Machine-learning estimates, not calculations

α-quartz SiO2 in P3221, interstitial F next to interstitial Li / ML-HSE06 (remark: shallow levels aren't counted) / transition level ε(0/2-) measured from the VBM 7.61 eV